# Machine-learning estimates (not calculations)

[ML-HSE06 + spin-orbit coupling] In0.375Ga0.625As/In0.125Al0.3125Ga0.5625As on InP(001) (remark: this method failed a lab check): VBO (In0.375Ga0.625As relative to In0.125Al0.3125Ga0.5625As) = 0.08 eV
[ML-r2SCAN with HSE06 band edges] Cu3NbS4 (P-43m), Ti_Nb (remark: further charges may be stable): acceptor level (0/−1) above E_v = 0.41 eV
[ML-HSE06 + spin-orbit coupling] GaAs0.1875Sb0.8125/Al0.6875Ga0.3125As0.3125Sb0.6875 on InAs(001) (remark: this method failed a lab check): CBO (Al0.6875Ga0.3125As0.3125Sb0.6875 relative to GaAs0.1875Sb0.8125) = 0.52 eV
[ML-r2SCAN] Ta3NbH2O11 (Cmcm): B_0 = 132 GPa
[ML-r2SCAN] Pt4Zn11Al(001) slab (P-42m): surface energy σ = 1.21 J/m2
[ML-r2SCAN+rVV10] C4H3I2NS (P21): hole effective mass = 2.97 m_0
[ML-r2SCAN] CaZrAl4 (F-43m), (100) surface: WF = 3.26 eV
[ML-HSE06 + spin-orbit coupling] Ge–Si0.78125Zn0.21875 heterointerface, pseudomorphic on GaP(001) (remark: this method failed a lab check): CBO (Si0.78125Zn0.21875 relative to Ge) = -0.29 eV